1. Bi3 Pd2 (space group P-3m1), (10-10) surface plane: ML-r2SCAN workfunction 4.17 eV
2. amorphous As39Y36Al19Ti6 oxide: ML-r2SCAN (remark: a learned potential made the glass) ΔEf -2.92 eV per atom
3. Ce3 Si2 (space group Fdd2), V_{Si}⁰ center, at the Si-rich extreme: ML-r2SCAN E_form 2.35 eV
4. TbMg(100)/tetragonal HfO2(100): ML-r2SCAN+rVV10 (remark: this method failed a lab check) separation work 1.99 J/m²
5. Ca15 O48 Os1 Sn16 (space group R3), (2-1-13) surface plane: ML-r2SCAN specific surface energy 1.22 J/m²
6. BeSiAsP (space group I212121), Al on Be's site: ML-r2SCAN with HSE06 band edges (remark: further charges may be stable) donor level (0/1+) above Ev 1.48 eV
7. I3 K1 Li2 (space group P-4m2): ML-HSE06 predicted VBM–CBM gap 5.05 eV
8. Fm-3m BaSe(100) on Fm-3m NaI(100): ML-r2SCAN+rVV10 with HSE06 band edges valence band offset (BaSe relative to NaI) 0.90 eV
9. C2H8NNaO6P2 (space group P-1), V_{Na} center: ML-HSE06 (remark: further charges may be stable) acceptor level (1-/0) above Ev 1.03 eV
10. strontium gallate (space group P21/c), Si_{Ga} center: an ML model of the study of a defect (r2SCAN, against HSE06's band edges) (remark: further charges may be stable) defect formation energy (DFE) with EF at the center of the band gap, under defect-favoring growth conditions -0.92 eV
11. Cl4 Ga2 Ge1 Zn1 (space group P63/mmc): ML-r2SCAN electronic contribution to the dielectric constant from r2SCAN 4.61
12. Er3 Rh3 S2 (space group Cmcm): ML-r2SCAN E_f -1.38 eV per atom
13. Bi1 Ga3 Nb12 O36 (space group Cm): ML-r2SCAN electronic contribution to the dielectric constant from r2SCAN 5.13
14. Au impurity in Cu at T = 400 K: ML-r2SCAN free energy of solute segregation to grain boundaries -0.34 eV
15. Cu1 Te2 Y1 (space group P3m1), Zr_{Y} center: ML-HSE06 (remark: further charges may be stable) donor level (0/1+) above Ev 0.67 eV
16. Zn(0001)/Al2O3(100) (β-gallia type) interface: ML-r2SCAN+rVV10 (remark: this method failed a lab check) ideal work of separation (W_sep) 0.40 J/m²